ML estimates for materials that may not exist (not simulated directly):

## Sc₂PtSe₂ [C2/m, No. 12]
ML-r²SCAN results
states at Fermi level: 0.18 per eV per atom

## MnIn₂Cl₈ [Pc, No. 7]
ML-r²SCAN+U+rVV10 results
hole density of states mass: 9 m_e

## La3IrGa3P2 [Cm]
ML-r²SCAN results
width of hyperbolic range: 0.00 eV

## Ca₃Cd₂Fe₁₀O₂₀ [Pbam, No. 55]
ML-r²SCAN+U results
distance to the next valence band of its spin: 0.01 eV